Estimated by a model fitted to DFT

Within ML-hybrid DFT (HSE06), a pair made of an interstitial F atom and an interstitial K atom in Si (remark: shallow levels aren't counted) is found to have an E(2+/0) - E_VBM of 0.34 eV.
Within ML-estimated hybrid DFT (HSE06), a pair made of substitutional W on the Hf site and interstitial Hf in monoclinic HfO2 (remark: shallow levels aren't counted) is found to have an E(3+/2+) - E_VBM of 3.5 eV.
Within ML-estimated hybrid DFT (HSE06), a pair made of substitutional Ca on the Hf site and substitutional Mg on the Hf site in HfZrO4 (Pc) (ordered alloy structure) (remark: shallow levels aren't counted) is found to have an E(2-/4-) - E_VBM of 1.84 eV.
Within estimated hybrid DFT (HSE06), Hf on Si's site next to interstitial O in 4H-SiC (P63mc) (remark: shallow levels aren't counted) is found to have an E(+/0) - E_VBM of 0.36 eV.
A vacancy of Si next to interstitial H in α-quartz SiO2 (P3221) was studied in ML-predicted hybrid DFT (HSE06) (remark: shallow levels aren't counted), where its E(+/0) - E_VBM equals 2.2 eV.
Within ML-estimated hybrid DFT (HSE06), a pair made of substitutional Cl on the O site and substitutional Nb on the Zr site in baddeleyite (ZrO2) (remark: shallow levels aren't counted) is found to have an E(+/0) - E_VBM of 4.07 eV.
A pair made of substitutional N on the O site and substitutional W on the Al site in theta-Al2O3 was studied in surrogate hybrid DFT (HSE06) (remark: shallow levels aren't counted), where its E(0/-) - E_VBM equals 5.52 eV.
A pair made of substitutional C on the N site and substitutional F on the N site in GaN was studied in surrogate hybrid DFT (HSE06) (remark: shallow levels aren't counted), where its E(+/-) - E_VBM equals 3.03 eV.